Estimated by a model fitted to DFT

ML-HSE06 predicts that the Sc_Hf-Be_i pair in polar orthorhombic HfO2 (space group Pca21) has a E_B (neutral) of 3.49 eV. ML-predicted HSE06 predicts that Ga substituting for Hf next to a Mn_i interstitial in Hf0.5Zr0.5O2 in hafnia's polar orthorhombic form, with Hf and Zr in alternate (001) planes has a binding energy of the complex formed via Ga_Hf(0) + Mn_i(+5) → Ga_Hf–Mn_i(+5) of 1.65 eV. surrogate HSE06 gives In migration by the interstitial mechanism in CdTe (space group F-43m) (zinc-blende, charge +3) a migration enthalpy of 1.05 eV. ML-estimated r2SCAN gives zinc migration by the interstitial mechanism in ZrO2 (space group P21/c) (monoclinic, charge 0) a migration enthalpy of 2.2 eV. ML-estimated HSE06 predicts that the nearest-neighbour configuration of P occupying one C site and an interstitial Mn atom in C (space group Fd-3m) (remark: shallow levels aren't counted) has a CBM-referenced depth of ε(+3/+2) of 4.45 eV. surrogate HSE06 predicts that a complex of K on the Zn site and N in place of one Te atom in ZnTe (space group F-43m) has a pair binding energy for a Fermi level at mid-gap of 0.29 eV. estimated HSE06 predicts that mobile interstitial Nb carrying total charge 0 in α-Al2O3 has a long-range migration barrier of 2.26 eV. ML-predicted HSE06 predicts that a complex of Ga in place of one Si atom and a N atom occupying an O site in sinoite (Si2N2O) (remark: shallow levels aren't counted) has a +1/0 thermodynamic level (from VBM) of 0.64 eV. surrogate r2SCAN gives Mn_int^+4 in Y2O3 (space group Ia-3) (bixbyite) a diffusion barrier of 1.6 eV. ML-HSE06 predicts that N on the O sublattice in the first coordination shell of P on the La sublattice in rhombohedral LaAlO3 (space group R-3c) (remark: shallow levels aren't counted) has a -1/-3 charge-state transition energy above the VBM of 4.38 eV. ML-predicted r2SCAN predicts that migration of interstitial H in SiO2 (space group P3221) (α-quartz, charge +1) has a migration barrier of 0.49 eV. ML-HSE06 gives the 1NN complex of B occupying one Mg site with one I atom in place of a host O atom in MgO (space group Fm-3m) a binding energy (positive if they attract) (B_Mg(+1) + I_O(+1) → B_Mg–I_O(+2)) of 1.26 eV. ML-HSE06 predicts that a single As atom replacing Ge with substitutional La on the Ge site as its nearest neighbour in hexagonal GeO2 has a binding energy with pair and constituents neutral of 4.58 eV. ML-predicted HSE06 gives Te on O's site next to interstitial N in ZrSiO4 (space group I41/amd) a binding energy for Te_O(0) + N_i(-2) → Te_O–N_i(-2) of 0.41 eV. estimated HSE06 gives the Li_In-Mo_In complex in bixbyite In2O3 a binding energy (positive if they attract) (Li_In(-2) + Mo_In(+3) → Li_In–Mo_In(+1)) of 2.64 eV. ML-estimated r2SCAN gives substitutional H on the N sublattice diffusing with a N vacancy in rock-salt ZrN a migration enthalpy of 2.36 eV. ML-predicted r2SCAN gives the interstitial Ni atom [0] in Ga2O3 (space group C2/m) (β-phase) a migration enthalpy of 0.36 eV. ML-HSE06 predicts that a nearest-neighbor pair of a Ni_i interstitial and P replacing a C atom in 4H-SiC (space group P63mc) (remark: shallow levels aren't counted) has a +2/+1 ionization level above the VBM of 0.53 eV. ML-HSE06 gives Cd on Si's site next to interstitial Na in c-Si (remark: shallow levels aren't counted) a 0/-1 level relative to the VBM of 0.46 eV. ML-r2SCAN predicts that In on interstitial sites [+3] in LiTaO3 (space group R3c) (rhombohedral) has a hopping barrier for long-range diffusion of 2.11 eV. estimated HSE06 predicts that a complex of an empty Be lattice site and the K interstitial at nearest-neighbour separation in bromellite (BeO) (remark: shallow levels aren't counted) has a transition level above valence band (+1/0) of 1.13 eV. surrogate HSE06 gives a complex of one Ni atom in an interstitial position and substitutional Sc on the Zn site at nearest-neighbour separation in wurtzite ZnO a binding energy in the neutral charge state of 0.07 eV. ML-r2SCAN gives Nb on the Ga site paired with a Ga vacancy, q = -2 in zinc-blende GaP an energy barrier for diffusion (excluding formation) of 2.14 eV. ML-predicted HSE06 gives a nearest-neighbor pair of a Re atom occupying a Si site and substitutional Na on the Si sublattice in β-Si3N4 (space group P63/m) (remark: shallow levels aren't counted) a (-2/-3) level measured from the valence band maximum of 4.49 eV. surrogate r2SCAN gives Hf on interstitial sites carrying total charge +4 in GaAs (zinc-blende) a migration energy of 2.18 eV. ML-estimated HSE06 gives the first-neighbour pair formed by a single Ca atom replacing Al and the N_i defect in wurtzite AlN (space group P63mc) (remark: shallow levels aren't counted) a transition level above valence band (-2/-4) of 5.32 eV. ML-estimated HSE06 predicts that a nearest-neighbor pair of a Co atom at an interstitial site and Fe on the Cu site in cuprite Cu2O (remark: shallow levels aren't counted) has a ε(+1/0) above the valence band maximum of 1.19 eV. ML-predicted HSE06 gives Ga on Zn's site next to W on Zn's site in InGaZnO4 (space group P2/m) (an ordered alloy) a binding energy with pair and constituents neutral of -0.21 eV. estimated HSE06 gives Sb on Si's site next to interstitial Fe in zinc-blende SiGe (an ordered alloy) a binding energy (positive if they attract) (Fermi level at the valence band's top) of -0.3 eV. ML-predicted HSE06 predicts that the Al_Ca-Y_Ca complex in fluorite CaF2 has a binding energy (positive if they attract) (Al_Ca(+1) + Y_Ca(+1) → Al_Ca–Y_Ca(+2)) of -0.12 eV. surrogate HSE06 gives the As_Hf-V_Hf complex in hafnon (HfSiO4) a binding energy (positive if they attract) (Fermi level at mid-gap) of 1.68 eV. ML-estimated HSE06 predicts that a nearest-neighbor pair of Te at a N site and Sc at a Ga site in wurtzite GaN has a stabilization energy of the pair in Sc_Ga(0) + Te_N(+1) → Sc_Ga–Te_N(+1) of 0.1 eV.